Neural-network predictions for materials that may not exist (not calculations).

[ML-r²SCAN+rVV10] Si11H10C11N6O8 (space group P2): E_f = -1.11 eV per atom